Output of a DFT surrogate:

Calculations on trigonal Cs$_{2}$Ir$_{9}$Ga$_{7}$Sb$_{2}$ (P-3m1) with ML-r²SCAN+rVV10 yield an estimated E$_{gap}$ of 0.00 eV.
Calculations on trigonal Li$_{3}$V$_{3}$Si$_{9}$Ir$_{4}$Ru$_{3}$ (P3m1) with ML-DFT-r2SCAN yield a ħω_p of 2.17 eV.
With an ML model of a dielectric-dependent hybrid+SOC, we obtain for a β-Al$_{1.25}$In$_{0.5}$Ga$_{0.25}$O$_{3}$/β-Ga$_{1.25}$Al$_{0.75}$O$_{3}$ heterostructure, (−201) orientation, at the in-plane lattice constant of β-Al$_{0.25}$Ga$_{1.75}$O$_{3}$ (remark: this method failed a lab check) a valence band offset E$_{v}$(first layer) − E$_{v}$(second layer) of 0.24 eV.
Calculations on amorphous hafnium magnesium boron oxynitride (Hf$_{0.75}$Mg$_{0.21}$B$_{0.04}$O$_{0.795}$N$_{0.65}$) with ML-DFT-r2SCAN (remark: a learned potential made the glass) yield a static dielectric constant ε$_{0}$ of 21.5.
Calculations on monoclinic Rb$_{2}$NpPuSe$_{4}$ (P2/m) with ML-DFT-HSE06 yield an estimated E$_{gap}$ of 1.44 eV.
With ML-HSE06+SOC, we obtain for an AlSb/Al$_{0.875}$Ga$_{0.125}$As$_{0.125}$Sb$_{0.875}$ heterostructure, (001) orientation, at the in-plane lattice constant of AlAs (remark: this method failed a lab check) a conduction band offset E$_{c}$(second layer) − E$_{c}$(first layer) of 0.08 eV.
With ML-DFT-r2SCAN, we obtain for a neutral Cu-site vacancy (V$_\text{Cu}$) in trigonal Hf$_{3}$Pt$_{2}$CuInSn$_{2}$ (P3m1) (Cu-rich) an E$_{f}$ of 2.28 eV.
Calculations on a substitutional N impurity at the O site (N$_\text{O}$) in rhombohedral ScBO$_{3}$ (R-3c) with ML-r²SCAN with HSE06 band edges (remark: further charges may be stable) yield an acceptor ionization energy (0/-1) of 2.87 eV.
Calculations on a cubic LuRh$_{2}$(111) contact on tetragonal AlInAs$_{2}$(100) [zincblende (110)] with ML-r²SCAN+rVV10 with HSE06 band edges (remark: this method failed a lab check) yield an electron Schottky barrier of 0.58 eV.
Calculations on a double perovskite Ca$_{3}$WO$_{6}$(10-1)/tetragonal CuInS$_{2}$(110) junction with ML-r²SCAN+rVV10 with HSE06 band edges yield a valence band offset E$_{v}$(film) − E$_{v}$(substrate) of -2.46 eV.
Calculations on Ba8Sr8Ti15GeO48 (I4mm) with ML-DFT-r2SCAN yield a m$_{h}$ of 1.77 m0.
Calculations on Si0.0625Ge0.9375/Hg0.3125Zn0.6875Se on ZnSe(001) with ML-HSE06+SOC (remark: this method failed a lab check) yield a valence band offset E$_{v}$(first layer) − E$_{v}$(second layer) of 0.97 eV.
Calculations on rhombohedral Rb$_{4}$TlY$_{3}$O$_{8}$ (R-3m) with ML-DFT-r2SCAN yield a m$_{h}$ of 2.07 m0.
With ML-DFT-r2SCAN, we obtain for monoclinic Sr$_{2}$ZrSnF$_{12}$ (P2$_{1}$/c) a static dielectric constant κ of 7.9.
Calculations on a (31-1)-oriented surface of monoclinic Ta$_{2}$Cr$_{2}$C$_{3}$ (C2/m) with an ML model of the study of adsorption in HSE06 (starting from r²SCAN's structures) yield an adsorption energy E$_{ads}$ of CO calculated with the HSE06 hybrid functional of -1.56 eV.
Calculations on the Pt(001)–FeB-type TiB(101) interface with ML-r²SCAN+rVV10 (remark: this method failed a lab check) yield an ideal work of separation (W$_{sep}$) of 5.12 J/m2.